Surrogate-model predictions

a film of V3Ge(100) on SrHg(110) was studied in ML-predicted r2SCAN+rVV10, where its ideal work of separation (W_sep) equals 1.86 J m⁻².
P63mc AlN(0001)A on P-3m1 MgI2(0001) was studied in ML-predicted r2SCAN+rVV10, where its ideal work of separation (W_sep) equals 0.27 J m⁻².
a film of TaN(10-10) [P-6m2] on Mo3B2(100) was studied in ML-predicted r2SCAN+rVV10, where its ideal work of separation (W_sep) equals 2.79 J m⁻².
a film of NiSb(0001) on CuBr(110) was studied in ML-predicted r2SCAN+rVV10 (remark: this method failed a lab check: work of separation), where its ideal work of separation (W_sep) equals 1.4 J m⁻².
Within ML-predicted r2SCAN+rVV10, a film of Hf3Al3C5(0001) on TiSi2(001) [Cmcm] is found to have an ideal work of separation (W_sep) of 2.63 J m⁻².
a film of Y3TaO7(010) on rhombohedral LaAlO3(01-12) was studied in ML-predicted r2SCAN+rVV10, where its ideal work of separation (W_sep) equals 1.98 J m⁻².
Within ML-predicted r2SCAN+rVV10, a film of LiF(100) on SnSe2(0001) is found to have an ideal work of separation (W_sep) of 0.22 J m⁻².
a film of Pd7Se2(001) on cubic ZnS(110) was studied in ML-predicted r2SCAN+rVV10 (remark: this method failed a lab check: work of separation), where its ideal work of separation (W_sep) equals 1.21 J m⁻².
a film of Zn(10-10) on Hf2Si(001) was studied in ML-predicted r2SCAN+rVV10, where its ideal work of separation (W_sep) equals 3.45 J m⁻².
Cmcm NiB(110) on Pm-3n Mo3Si(110) was studied in ML-predicted r2SCAN+rVV10, where its ideal work of separation (W_sep) equals 5.84 J m⁻².
Within ML-predicted r2SCAN+rVV10, a film of K2SnCl6(111) on TbPO4(100) is found to have an ideal work of separation (W_sep) of 0.55 J m⁻².
a film of Ti3InN(100) on ScAl3(111) was studied in ML-predicted r2SCAN+rVV10, where its ideal work of separation (W_sep) equals 2.71 J m⁻².